Surrogate-model predictions

[ML-predicted r²SCAN+rVV10] Bi(0001) (R-3m) on top of CdAs2(100) (I4122) (remark: this method failed a lab check: work of separation): work of separation W_sep = 0.58 J/m^2
[ML-predicted r²SCAN+rVV10] Im-3m Cr(110) on Cmc21 K2S3(100) (remark: this method failed a lab check: work of separation): work of separation W_sep = 2.64 J/m^2
[ML-predicted r²SCAN+rVV10] NaTaO3(120) with a Sb(0001) overlayer (remark: this method failed a lab check: a work of adhesion's change between two substrates): work of separation W_sep = 0.28 J/m^2
[ML-predicted r²SCAN+rVV10] ThN(100) (Fm-3m) on top of ZrGe2(010) (Cmcm): work of separation W_sep = 3.24 J/m^2